Machine-learning estimates (not calculations).

tetragonal BaBi2Nb2O9 (I4/mmm); ML-HSE06; optical dielectric constant: 5.56
orthorhombic CHOF3 (Cmc2_1); ML-HSE06; optical dielectric constant: 1.88
orthorhombic AcRuO3 (Pnma); ML-HSE06; optical dielectric constant: 6.96
rhombohedral Sr4Ti3Nb2O15 (R-3m); ML-r²SCAN; electronic contribution to the dielectric constant from r2SCAN: 5.59
orthorhombic KHfAsO4·H2O (Pmn2_1); ML-HSE06; optical dielectric constant: 2.89
triclinic Li8CeO6 (P-1); ML-r²SCAN; optical dielectric constant: 3.33
orthorhombic BaAg4Se3 (Cmcm); ML-r²SCAN and r²SCAN+rVV10; optical dielectric constant: 9.0
monoclinic Ag2Ga2TeSe3 (C2); ML-r²SCAN; electronic contribution to the dielectric constant from r2SCAN: 8.4
hexagonal CaYSi4N7 (P6_3mc); ML-HSE06; optical dielectric constant: 4.51
monoclinic PbTi(SbO4)2 (C2/c); ML-HSE06; optical dielectric constant: 4.60
monoclinic CoV2O6 (C2/m); ML-HSE06, on the structure from r²SCAN+U; optical dielectric constant: 5.17
rhombohedral SrLa2O4 (R3m); ML-HSE06, on the structure from r²SCAN; ε_∞ (HSE06): 3.77